Estimated by a model fitted to DFT

| compound | theory | remark | result |
|---|---|---|---|
| Nb(110) bonded to BeAl₂O₄(100) | ML-predicted r²SCAN+rVV10 | this method failed a lab check: a work of adhesion's change between two substrates | separation work 2.01 J/m^2 |
| Ta₂C(0001) on a BP(111)B substrate | ML-predicted r²SCAN+rVV10 | this method failed a lab check: work of separation | ideal work of separation (W_sep) 3.86 J/m^2 |
| Pm-3m Ni3Si(100) on C2/m CoGe(110) | ML-predicted r²SCAN+rVV10 | - | ideal work of separation (W_sep) 4.18 J/m^2 |
| BeTe(110) on a rhombohedral InSe(0001) substrate | ML-predicted r²SCAN+rVV10 | - | ideal work of separation (W_sep) 0.18 J/m^2 |
| TiSe₂(0001) on a Ti₅Se₄(110) substrate | ML-predicted r²SCAN+rVV10 | - | ideal work of separation (W_sep) 0.75 J/m^2 |
| Sr(111) bonded to Ti-terminated Ti₂SnC(0001) | ML-predicted r²SCAN+rVV10 | this method has passed no lab check, and failed one on pairs that react | separation work 1.76 J/m^2 |
| P6/mmm VB2(10-11) on Pm-3m TiIr3(110) | ML-predicted r²SCAN+rVV10 | - | ideal work of separation (W_sep) 4.51 J/m^2 |
| Sb₂TeSe₂(0001) on an AlF₃(01-12) substrate | ML-predicted r²SCAN+rVV10 | - | ideal work of separation (W_sep) 0.21 J/m^2 |
| CoGa(110) on a Zr₉S₂(101) substrate | ML-predicted r²SCAN+rVV10 | - | ideal work of separation (W_sep) 3.3 J/m^2 |
| R3m NiS(11-20) on Cc Ga2Se3(010) | ML-predicted r²SCAN+rVV10 | this method failed a lab check: work of separation | ideal work of separation (W_sep) 0.94 J/m^2 |
| PdTe(10-10) on a Rb₂SnCl₆(110) substrate | ML-predicted r²SCAN+rVV10 | this method failed a lab check: work of separation | ideal work of separation (W_sep) 0.2 J/m^2 |
| I41/amd YSi2(103) on Pnma BiCuS2(001) | ML-predicted r²SCAN+rVV10 | this method failed a lab check: work of separation | ideal work of separation (W_sep) 1.02 J/m^2 |
| Ta₂C(01-11) on a Nd(0001) substrate | ML-predicted r²SCAN+rVV10 | - | ideal work of separation (W_sep) 2.7 J/m^2 |
| Nb₅Si₃(110) on a Ti₃AlN(110) substrate | ML-predicted r²SCAN+rVV10 | - | ideal work of separation (W_sep) 3.98 J/m^2 |
| TaO₂(100) on an AlF₃(10-11) substrate | ML-predicted r²SCAN+rVV10 | this method failed a lab check: work of separation | ideal work of separation (W_sep) 2.19 J/m^2 |
| RbLaO₂(0001) on a Mg₂Si(111) substrate | ML-predicted r²SCAN+rVV10 | - | ideal work of separation (W_sep) 0.19 J/m^2 |
| Ce(001) bonded to Sr-terminated SrHfO₃(101) | ML-predicted r²SCAN+rVV10 | this method failed a lab check: a work of adhesion's change between two substrates | separation work 1.27 J/m^2 |
| Ba₂MgWO₆(100) on a PbZrO₃(001) substrate | ML-predicted r²SCAN+rVV10 | - | ideal work of separation (W_sep) 2.7 J/m^2 |
| Pd₄S(100) on a Rh(100) substrate | ML-predicted r²SCAN+rVV10 | - | ideal work of separation (W_sep) 4.17 J/m^2 |
| Pa-3 PdSb2(110) on F-43m DyNiSb(110) | ML-predicted r²SCAN+rVV10 | this method failed a lab check: work of separation | ideal work of separation (W_sep) 1.95 J/m^2 |
| TiS₂(0001) on an YPO₄(100) substrate | ML-predicted r²SCAN+rVV10 | - | ideal work of separation (W_sep) 0.36 J/m^2 |
| TiB(001) on a BaSnO₃(100) substrate | ML-predicted r²SCAN+rVV10 | this method failed a lab check: work of separation | ideal work of separation (W_sep) 3.32 J/m^2 |
| I4/mmm Na2HgO2(001) on Fm-3m AgBr(100) | ML-predicted r²SCAN+rVV10 | - | ideal work of separation (W_sep) 0.38 J/m^2 |
| I-4 Ni3P(101) on I4/mmm TaNi2(110) | ML-predicted r²SCAN+rVV10 | - | ideal work of separation (W_sep) 4.18 J/m^2 |